Compound & Space group & Theory & Remark & Highest-frequency Γ mode without LO–TO splitting [cm-1] \\
\hline
Cu(LaH4)2 & C2/m & ML-r2SCAN+rVV10 & without LO-TO splitting & 1601 \\
Hf1 Mg3 O8 Si1 Sr1 & C2/c & ML-r2SCAN meta-GGA & without LO-TO splitting & 955 \\
LiPF6 & R-3 & ML-r2SCAN meta-GGA & without LO-TO splitting & 808 \\
Ba1 Ga2 Se6 Si1 & P1 & ML-r2SCANh & without LO-TO splitting & 429 \\
Cd2 O9 Ra5 & P-1 & ML-r2SCAN meta-GGA & without LO-TO splitting & 748 \\
F2 V1 & C2/c & ML-r2SCAN+U & without LO-TO splitting & 503 \\
Sc5Al3In2Sb8As2 & C2/m & ML-r2SCANh & without LO-TO splitting & 329 \\
Fr2CoCl4 & Pnma & ML-r2SCAN+U+rVV10 & without LO-TO splitting & 328 \\
Ba3 In2 P4 & C2/c & ML-r2SCAN+rVV10 & without LO-TO splitting & 310 \\
Cu7 I1 N15 Zr8 & P-1 & ML-r2SCAN meta-GGA & without LO-TO splitting & 720 \\
O6 P2 Sr1 & Cc & ML-r2SCAN meta-GGA & without LO-TO splitting & 1289 \\
Ra3CaSn4O12 & Pm & ML-r2SCAN meta-GGA & without LO-TO splitting & 714 \\
Be1 P2 Si1 & C222 & ML-r2SCAN meta-GGA & without LO-TO splitting & 610 \\
Ce3N4 & R-3m & ML-r2SCAN meta-GGA & without LO-TO splitting & 561 \\
Mo1 O4 Sr1 & Cmcm & ML-r2SCAN meta-GGA & without LO-TO splitting & 948 \\
Ba1 Ca1 O6 Os1 & P312 & ML-r2SCAN meta-GGA & without LO-TO splitting & 783 \\
ZrAsSe3V & Cmc21 & ML-r2SCAN+rVV10 & without LO-TO splitting & 320 \\
Mg1 O3 Te1 & Pbca & ML-r2SCAN meta-GGA & without LO-TO splitting & 804 \\
Co1 S1 Sb1 & P2$_{1}$/c & ML-r2SCAN meta-GGA & without LO-TO splitting & 376 \\
MgBeSe2 & Pna21 & ML-r2SCAN+rVV10 & without LO-TO splitting & 501 \\
Cr1 Cs1 O2 P4 & C2/c & ML-r2SCAN meta-GGA & without LO-TO splitting & 850 \\
I2 Mg1 N2 O6 Zn1 & C2/c & ML-r2SCAN+rVV10 & without LO-TO splitting & 1436 \\
Al4 F24 K1 Na11 & R3 & ML-r2SCAN meta-GGA & without LO-TO splitting & 643 \\
O6 Ti1 W1 Zn1 & Pbcn & ML-r2SCANh & without LO-TO splitting & 910 \\